formula & symmetry & system & functional & remark & ionization potential (IP) [eV] \\
\hline
GdAc$_{5}$O$_{8}$ & #156 & (11$\bar{2}$2)-oriented surface, from the bulk band edges & ML-r²SCAN & - & 2.6 \\
Mg$_{4}$ThN$_{4}$ & #87 & (130)-oriented surface, from the bulk band edges & ML-r²SCAN & - & 3.4 \\
BaZnSe2 & Pmc21 & (010) surface, from the bulk band edges & ML-r2SCAN+rVV10 & - & 5.4 \\
bismuth(III) sulfide & #11 & (20$\bar{1}$)-oriented surface, from the bulk band edges & ML-r2SCAN+rVV10 & - & 6.0 \\
Au$_{2}$SiSe$_{3}$ & #9 & (010)-oriented surface, from the bulk band edges & ML-r²SCAN & - & 5.8 \\
CuScTe2 & P-421m & (100) surface, from the bulk band edges & ML-r2SCAN+rVV10 & - & 5.2 \\
FeBi$_{7}$Sb$_{21}$S$_{43}$ & #156 & (0001)-oriented surface, from the bulk band edges & ML-r2SCAN+rVV10 & - & 5.5 \\
potassium hexafluorocuprate(III) & #14 & (101)-oriented surface, from the bulk band edges & ML-r²SCAN & - & 6.9 \\
B3 zinc oxide & - & (100)-oriented surface, from the bulk band edges & ML-HSE06 & - & 6.1 \\
Ba2AuP & Fm-3m & (111) surface, from the bulk band edges & ML-HSE06 & - & 3.0 \\
C$_{13}$H$_{10}$O$_{4}$ & #2 & (010)-oriented surface, from the bulk band edges & ML-HSE06 & - & 5.7 \\
Ca$_{2}$InVO$_{6}$ & #14 & (010)-oriented surface, from the bulk band edges & ML-r2SCAN+U & - & 6.9 \\
Be3BN3 & R3m & (0001) surface, from the bulk band edges & ML-HSE06 & - & 5.6 \\
Sr5Er6O14 & P21/c & (001) surface, from the bulk band edges & ML-r²SCAN & 4f levels left out & 4.5 \\
SrNbO4 & P-1 & (001) surface, from the bulk band edges & ML-r²SCAN & - & 7.0 \\
GaAlSb$_{2}$ & #31 & (110)-oriented surface, from the bulk band edges & ML-r²SCAN & - & 4.7 \\
PbSn$_{2}$F$_{6}$ & #2 & (001)-oriented surface, from the bulk band edges & ML-HSE06 & - & 6.3 \\
V$_{3}$Sb$_{4}$(N$_{2}$H$_{4}$)$_{2}$(OH)$_{2}$S$_{8}$ & #2 & (001)-oriented surface, from the bulk band edges & ML-r2SCAN+rVV10 & - & 4.7 \\
GeMoO$_{5}$ & #14 & (111)-oriented surface, from the bulk band edges & ML-r²SCAN & - & 8.5 \\
Mg$_{2}$HgSeS$_{2}$ & #36 & (110)-oriented surface, from the bulk band edges & ML-r²SCAN & - & 6.4 \\
SrThV2O8 & I-4m2 & (114) surface, from the bulk band edges & ML-HSE06 & - & 8.3 \\
CaMgS2 & Pmmn & (110) surface, from the bulk band edges & ML-r²SCAN & - & 5.4 \\
Zn2PO3N & Pnma & (001) surface, from the bulk band edges & ML-HSE06 & - & 7.5 \\
NbAsO4 & Pnna & (010) surface, from the bulk band edges & ML-r²SCAN & - & 6.6 \\
Sr$_{2}$VMoO$_{6}$ & #20 & (010)-oriented surface, from the bulk band edges & ML-HSE06 & - & 3.8 \\
SrTiO3 & P4mm & (100) surface, from the bulk band edges & ML-HSE06 & - & 6.4 \\
Ba$_{3}$Mo$_{2}$O$_{9}$ & #167 & (11$\bar{2}$0)-oriented surface, from the bulk band edges & ML-r²SCAN & - & 4.7 \\
Bi$_{2}$HgTe$_{4}$ & #166 & (0001)-oriented surface, from the bulk band edges & ML-r2SCAN+rVV10 & - & 5.2 \\
CaSiMoO$_{6}$ & #149 & (0001)-oriented surface, from the bulk band edges & ML-r²SCAN & - & 5.2 \\
rhombohedral Ag3K2P2Rb(10-11) & R-3m & from the bulk band edges & ML-HSE06 & - & 2.9 \\
ZnMgSe2 & I-42d & (001) surface, from the bulk band edges & ML-HSE06 & - & 6.9 \\
Sr2MgWO6 & Fm-3m & (111) surface, from the bulk band edges & ML-r²SCAN & - & 4.3 \\